A fitted model's guesses for known or invented materials:

ML-r2SCAN with HSE06 band edges run on B1 AlN, substitutional C impurity at the N site (CN) (remark: further charges may be stable) finished: (−1/0) thermodynamic transition level above the valence band edge = 0.92 eV
ML-r²SCAN run on orthorhombic Ni₃CoIr₂ in Cmmm finished: shear elastic modulus = 119 GPa
ML-r2SCAN+rVV10 run on Tl(0001) in contact with rutile-structured IrO₂(110) (remark: this method failed a lab check) finished: work of separation W_sep = 1.92 J/m²
ML-r²SCAN run on monoclinic Ba₂Ir₂Ge₂B in C2/m finished: bulk elastic modulus = 59 GPa
ML-r2SCAN+rVV10 run on Fd-3m Ag2MoO4(110) on Immm K2PtS2(011) (remark: this method failed a lab check) finished: work of separation W_sep = 0.81 J/m²
ML-r²SCAN run on rhombohedral W₂GeC in R-3m finished: bulk elastic modulus = 243 GPa
ML-r²SCAN run on monoclinic SrTeO₃ in P2₁/m, (010) face, from the bulk band edges finished: VBM depth below vacuum = 6.07 eV
ML-r2SCAN and r2SCAN+rVV10 run on rhombohedral CdGaSbTe in R3m finished: static dielectric constant κ = 14.3
ML-r²SCAN run on Mo alloyed with O (T = 800 K) finished: free energy of solute segregation to grain boundaries = -2.64 eV
ML-r2SCAN+U run on SrBiMn2N6 in Cm finished: Drude plasma energy ħΩ_p = 1.16 eV
ML-r2SCAN+rVV10 run on anti-K2NiF4-type Ca₄P₂O, (105) face, from the bulk band edges finished: VBM depth below vacuum = 2.51 eV
ML-r²SCAN run on orthorhombic Li₂SiO₃ in P2₁2₁2₁, (011) face, from the bulk band edges finished: VBM depth below vacuum = 6.41 eV
ML-r2SCAN with hybrid band edges run on a-Sm₀.₈Si₀.₂O₁.₃₇N₀.₁₅ gate dielectric on GaAs (remark: a learned potential made the glass; this method failed a lab check; 4f levels left out) finished: conduction band offset (insulator relative to the semiconductor) = 1.97 eV
ML-r²SCAN run on monoclinic Dy₅PS₅ in C2/m, neutral S monovacancy (VS), S-rich finished: E_form = 4.97 eV
ML-r²SCAN run on amorphous Si₂₉.₈La₇.₉O₄₄.₃N₁₈.₁ (remark: a learned potential made the glass) finished: formation energy = -2.49 eV/atom
ML-r²SCAN run on monoclinic Nd₃GdAl₄O₁₂ in Pm finished: formation energy = -3.58 eV/atom
an ML model of a dielectric-dependent hybrid + SOC run on interface of β-Al₁.₅In₀.₂₅Ga₀.₂₅O₃ with β-AlₓIn₁₋ₓGaO₃ (x = 0.5), (010) orientation, at the in-plane lattice constant of β-Al₀.₇₅Ga₁.₂₅O₃ (remark: this method failed a lab check) finished: valence band discontinuity ΔE_v (positive if higher in the first layer) = -0.45 eV
ML-r2SCAN+U run on triclinic Mg₂MoO₅ in P-1 (remark: without LO-TO splitting) finished: highest-frequency Γ mode without LO–TO splitting = 938 cm⁻¹
an ML model of a learned potential run on amorphous Al₃₃.₈Si₉O₃₄.₃N₂₂.₉ finished: mass density (ρ) = 2.95 g/cm³
ML-r²SCAN run on tetragonal TaW₄Mo₅ in P4/mmm, (111) face finished: surface energy per unit area = 3.41 J/m²
ML-r2SCAN with HSE06 band edges run on ZnTe(110) covered by TaB (remark: this method failed a lab check) finished: n-type Schottky barrier = 0.93 eV
ML-r2SCAN+rVV10 with HSE06 band edges run on P2₁/m V₂O₅(001) on Pmn2₁ Cu₂CdSiS₄(010) finished: valence band discontinuity ΔE_v (positive if higher in the film) = -1.97 eV
ML-r2SCAN+rVV10 run on amorphous tantalum-tellurium (27 at.% Ta and 73 at.% Te) (remark: a learned potential made the glass) finished: formation energy = -0.23 eV/atom
ML-r2SCAN with HSE06 band edges run on hexagonal YMg₃P₃ in P6₃/mmc, Y monovacancy (VY), at the chemical potential limit most favorable to the defect (remark: further charges may be stable) finished: formation energy ΔE_f with the Fermi level at the center of the bandgap = 3.08 eV
ML-r2SCAN+rVV10 run on CsRbHgBr4 in P21/m finished: hole effective mass m_h* = 1.32 m_0
ML-r²SCAN run on BiMn₂Y₄NaS₁₀ in P2₁3, Y–Mn exchange defect, charge: 0 finished: close anti-site pair energy = 0.76 eV
ML-r²SCAN run on tetragonal La₂AlIn₁₀ in I4/mmm, (101) face finished: surface energy per unit area = 0.58 J/m²
ML-r²SCAN run on monoclinic Pd₁₃Al₅ in C2/m, (10-1) face finished: NH₃ adsorption energy (r2SCAN) = -0.99 eV
ML-r²SCAN run on Ni₃Sb in contact with a-ZrO₂ (remark: a learned potential made the glass; this method failed a lab check) finished: EWF = 4.35 eV
ML-r²SCAN run on a-SiO₂/a-HfO₂ (oxide layer: 75% Tb + 25% Sn) (remark: a learned potential made the glass; this method failed a lab check; the HfO2 is largely crystalline) finished: V_t shift = -0.333 V
ML-r2SCAN+rVV10 run on bilayer Ti2VTe2 (remark: this method failed a lab check) finished: ideal work of separation = 0.377 J/m²
ML-r²SCAN run on tetragonal LiYTaAlN₄ in I-4 (remark: without LO-TO splitting) finished: highest-frequency Γ mode without LO–TO splitting = 852 cm⁻¹